Approximate values from a learned model for known or invented materials.

monoclinic Sn4GeSe6 (space group Cc)
functional: ML-HSE
predicted E_gap: 1.29 eV

rhombohedral Mg3Zn5 (space group R-3m)
functional: ML-r²SCAN
Drude plasma energy ħΩ_p: 6.34 eV

a-Te-Ge-Si (31 at.% Ge and 13 at.% Si, balance Te)
functional: an ML model of a learned potential
density ρ: 4.93 g/cm³

Si0.125Ge0.875/Ge heterostructure, strained to GaAs (001)
functional: ML-HSE06 + spin-orbit coupling
remark: this method failed a lab check
barrier height for electrons going from the first layer to the second layer: -0.02 eV

Ta2Ga5 (space group P63/mmc), neutral Ta vacancy, Ta-rich
functional: ML-r²SCAN
E_form: 0.86 eV

RuNi3Zn12 (space group P-6m2), (21-32) surface
functional: an ML model of the study of adsorption in HSE06 (starting from r2SCAN's structures)
DFT-HSE06 adsorption energy of atomic carbon: 3.06 eV

Sr4CoNbO8 (space group Cmmm)
functional: ML-r2SCAN+U
remark: without LO-TO splitting
highest phonon wavenumber at q = 0 (without LO–TO splitting): 820 cm⁻¹

monoclinic MgPbS2O6 (space group C2/c)
functional: ML-r2SCAN+U
predicted E_gap: 4.22 eV

a-Se-As-S (33 at.% As and 22 at.% S, balance Se)
functional: ML-r2SCAN+rVV10
remark: a learned potential made the glass
formation energy per atom: -0.02 eV/atom

orthorhombic LiMgIn3P4 (space group Pbcn)
functional: ML-HSE
predicted E_gap: 1.60 eV

film of MoO2(001) (P4_2/mnm) on CdS(110) (F-43m)
functional: ML-r2SCAN+rVV10
remark: this method failed a lab check
ideal work of separation (W_sep): 0.79 J/m^2

orthorhombic K2GeP2 (space group Ibam)
functional: ML-r2SCAN+rVV10
heat of formation: -0.51 eV/atom

monoclinic AgCrTiS4 (space group P2), H in an interstitial position, in the growth environment that most promotes this defect
functional: ML-r2SCAN+rVV10 with HSE06 band edges
remark: further charges may be stable
formation energy ΔEf with the Fermi level at the center of the bandgap: 1.11 eV

Fm-3m NbN(100) on Fm-3m HfO2(110)
functional: ML-r2SCAN+rVV10 with HSE06 band edges
remark: this method failed a lab check
n-type Schottky barrier: 1.34 eV

(12-1) triclinic CuNiGe2O6 surface (space group P-1)
functional: ML-r²SCAN
valence band maximum below the vacuum level: 6.54 eV

Er2Pt9Cu3 (space group C2/c), (010) surface
functional: an ML model of the study of adsorption in HSE06+D4 (starting from r2SCAN's structures)
HSE06-D4 adsorption energy of CH3: 0.05 eV

Zn0.125Cd0.4375Mg0.4375S/AlAs0.0625P0.9375 heterostructure, strained to In0.9625Ga0.0375P (001)
functional: ML-HSE06 + spin-orbit coupling
remark: this method failed a lab check
barrier height for holes going from the first layer to the second layer: -1.18 eV

thulium aluminum garnet (Tm3Al5O12)
functional: ML-r²SCAN
remark: without LO-TO splitting
highest phonon wavenumber at q = 0 (without LO–TO splitting): 876 cm⁻¹

monoclinic ScGa3N4 (space group Cm), Ti at the Sc position
functional: ML-r2SCAN with HSE06 band edges
remark: further charges may be stable
donor level (+1/0) above Ev: 3.24 eV

TmTe (space group P-3m1), neutral Te vacancy, Te-rich
functional: ML-r2SCAN+rVV10
E_form: 4.03 eV

tetragonal LiTiVO4 (space group P4_3), 300 K
functional: ML-r2SCAN+U
lattice contribution to thermal conductivity in the isotopically pure limit: 10.4 W/mK

a-B0.6Lu0.4O1.5 on GaP
functional: ML-r2SCAN with hybrid band edges
remark: a learned potential made the glass; this method failed a lab check
conduction band offset (barrier for electrons): 2.50 eV

orthorhombic TiRhCu (space group Pnma)
functional: ML-r2SCAN, quasi-harmonic to first order
average linear CTE at 300 K (r2SCAN): 10.5 ×10⁻⁶ K⁻¹

Rb3Ra3HgAs7 (space group P63/mmc)
functional: ML-r2SCANh
remark: without LO-TO splitting
highest phonon wavenumber at q = 0 (without LO–TO splitting): 245 cm⁻¹